Task: estimate the ML-DFT-r2SCAN result for the NiZn/a-HfO$_{2}$ interface (remark: a learned potential made the glass; this method failed a lab check).
Answer: EWF 3.85 eV

Task: estimate the ML-r2SCAN+rVV10 with HSE06 band edges result for WB$_{2}$(0001) [P6$_{3}$/mmc] deposited on CuAlTe$_{2}$(103) [I$\bar{4}$2d], coincidence cell 4 (remark: this method failed a lab check).
Answer: n-type SBH 1.53 eV